Estimates from a network trained on simulations for real and hypothetical materials:

Cu2SiSe3 (space group Cmc21), Cu migration by the interstitial mechanism, charge: 1, path: the easiest
functional: ML-r2SCAN on a learned potential's paths
activation energy for migration: 0.11 eV

amorphous La69Al22Mg9 oxide
functional: ML-r2SCAN+rVV10
remark: a learned potential made the glass
material density: 5.57 g/cm³

Zn(0001) on KTaO3(110) (cubic perovskite structure)
functional: ML-r2SCAN+rVV10
remark: this method failed a lab check
W_sep: 0.53 J m⁻²

crystalline MoTaC2 on amorphous ZrO2
functional: ML-r²SCAN
remark: a learned potential made the glass
unrelaxed work of separation: 1.74 J m⁻²